ML-r²SCAN gives orthorhombic Cu2PdBi in #71 an ε2^inter(0.5 eV) of 57.
ML-r²SCAN gives tetragonal Al3Cu13 in #123 an ε2^inter(0.5 eV) of 69.
ML-r²SCAN gives orthorhombic AlRh3Er3 in #63 an ε2^inter(0.5 eV) of 74.
ML-r²SCAN predicts that cubic GaNi4Ca in #216 has an ε2^inter(0.5 eV) of 77.